These notes report only estimates from a machine-learned model of what the named methods would give, not calculations or measurements. Some random noise has been added.

Going by ML-predicted HSE06, the binding energy (separated minus paired, all defects neutral) for substitutional Y on the Si site and Nb substituting for Si side by side in SiGe (F-43m) should be 1.6 eV.
Our ML-predicted HSE06 estimate of the defect-defect binding energy for the first-neighbour pair formed by an interstitial S atom and a substitutional Cr atom in silicon (remark: all defects neutral) is 1.3 eV.
Method: ML-predicted HSE06; property: defect-pair binding energy (all species neutral, positive for attraction); structure: a pair of adjacent defects in germanium comprising Mg on a host lattice site and an extra Au atom between lattice sites; value: 2.2 eV.
ML-predicted HSE06 total association energy (energy released when the vacancy and all dopants come together, all species neutral) for a cluster of one B and one Si substituted next to a vacancy in Ge: 0.0 eV.
For Zn at a site normally held by Si paired with Hf on the Si sublattice at nearest-neighbour distance in SiGe, ordered as zinc blende (the real alloy is random), the binding energy (drop in energy from two distant neutral defects to one neutral pair) at the ML-predicted HSE06 level of theory is 0.4 eV.
Within ML-predicted HSE06, the total association energy (energy released when the vacancy and all dopants come together, all species neutral) for the Se2As2V cluster in germanium comes to 7.1 eV.
For reference, the ML-predicted HSE06 association energy (energy released on pairing, with all species neutral) for Y substituting for Si paired with substitutional Cd at nearest-neighbour distance in silicon is about 1.7 eV.
The predicted binding energy (energy released when two neutral defects form a neutral pair) for a complex of the Li-on-Ge substitution and Na at an interstitial site at nearest-neighbour separation in SiGe, ordered as zinc blende (the real alloy is random), using ML-predicted HSE06, is 2.0 eV.
If you need the pair binding energy (neutral charge states, negative if unbound) for a substitutional Bi atom in the first coordination shell of Sr on the Si sublattice in silicon, ML-predicted HSE06 gives 1.6 eV.
For the first-neighbour pair formed by the Cd-on-Ge substitution and substitutional C on the Ge site in SiGe, ordered as zinc blende (the real alloy is random), we find the ML-predicted HSE06 binding energy (drop in energy from two distant neutral defects to one neutral pair) to be 0.42 eV.
Our ML-predicted HSE06 estimate of the defect-pair binding energy (all species neutral, positive for attraction) for F at an interstitial site as a nearest neighbour of the Cu_i defect in SiGe, ordered as zinc blende (the real alloy is random) is 0.8 eV.
Checked the ML-predicted HSE06 interstitial trapping energy (energy before capture minus energy after, neutral charge states throughout) for germanium containing an extra Cu atom between lattice sites attached to a vacant site bordered by three Sn in substitutional positions and got about 2.32 eV.
As for interstitial Mn with one Pd atom in an interstitial position as its nearest neighbour in Si (remark: all defects neutral), the pairwise binding energy with ML-predicted HSE06 comes out at about 1.1 eV.
Within the ML-predicted HSE06 approximation, the total cluster binding energy for a cluster of two Ga and two Te substituted next to a vacancy in silicon (remark: all defects neutral) takes the value about 8.5 eV.
